Estimates from a network trained on simulations for possibly hypothetical materials (not simulated directly):

compound  theory  remark  electron barrier [eV]
amorphous Hf0.9Al0.1O1.95 on Si  ML-r²SCAN with hybrid band edges  a learned potential made the glass; this method failed a lab check  1.55
amorphous La0.8Nb0.2O1.7 on 4H-SiC  ML-r²SCAN with hybrid band edges  a learned potential made the glass; this method failed a lab check  0.13
a-Si0.8Ho0.2O1.16N0.5 on top of gallium nitride  ML-r²SCAN with hybrid band edges  a learned potential made the glass; this method failed a lab check; 4f levels left out  2.91
amorphous Zr0.8Be0.2O1.8 on GaN  ML-r²SCAN with hybrid band edges  a learned potential made the glass; this method failed a lab check  1.46
a-Zr0.8Al0.2O1.9 on top of 3C-SiC  ML-r²SCAN with hybrid band edges  a learned potential made the glass; this method failed a lab check  2.08
a-Ti0.6Ga0.4O1.8 on top of gallium antimonide  ML-r²SCAN with hybrid band edges  a learned potential made the glass; this method failed a lab check  1.04
amorphous Si0.9Sc0.1O1.95 on InGaSb2  ML-r²SCAN with hybrid band edges  a learned potential made the glass; this method failed a lab check  4.54
a-Si0.8Hf0.2O1.71N0.19 on top of ML molybdenum disulfide  ML-r²SCAN with hybrid band edges  a learned potential made the glass; this method failed a lab check  2.78
a-Ho0.7Ga0.3O1.5 on top of SiGe3  ML-r²SCAN with hybrid band edges  a learned potential made the glass; this method failed a lab check; 4f levels left out  1.84
a-Zr2Ta2O9 on top of 4H-SiC  ML-r²SCAN with hybrid band edges  a learned potential made the glass; this method failed a lab check  0.32
a-Ge0.9Hf0.1O1.22N0.52 on top of germanium  ML-r²SCAN with hybrid band edges  a learned potential made the glass; this method failed a lab check  1.21
amorphous Ta0.9Ga0.1O2.4 on 4H-SiC  ML-r²SCAN with hybrid band edges  a learned potential made the glass; this method failed a lab check  0.37